Estimates, from a fitted model

# ML-estimated κ_L [W/(m K)]
Ce3P4 | 3.93
Eu0.96Ru3.25Ir0.75Sb11.94 | 1.77
AuMgP | 2.37
CdCoCu1.48Ni0.52 | 4.36
CaSb2Sr2 | 1.43
Ag9Ge3P22 | 1.82
Ca0.98Cu0.4Fe3.6Sb12.08 | 1.34
In0.95Pb0.05Te0.99 | 0.80
TiSiSb | 10.0
Ag0.92Tl0.08InSe2 | 0.363
Pr0.8Y0.2Ni0.79Sb1.98 | 1.70
ErPdSb | 4.98
Sc0.81Co0.95Cr0.05P | 6.9
Nd0.85Fe4Sb10.8N1.2 | 1.31
Ge2Pt2Tm | 2.73
STeTi | 3.72
SrP12Ru4 | 9.3
Ga2P2Sr | 7.1
Ge1.01Te0.97Sb0.03 | 1.65
Cd3Cl8Ga2 | 0.71
Cu0.99Ag0.01Te | 1.96
Mn0.08Nb0.92CoSn | 6.1
Ag2BiRbS3 | 0.427
hexagonal ordered Ca0.5Sr0.5As (No. 189) | 2.20
KCeGeSe3.94S0.06 | 0.89
CuGa0.6Mn0.4Te2 | 3.30
Bi2RuSe | 1.57
Y5Si1.8Sb1.2 | 2.57
GaP2Se9Sn2 | 0.73
orthorhombic Pr3Pt4Zn4 (No. 71) | 2.25
Ge3Sb3Te15Y2 | 0.57
CoPtTe | 3.40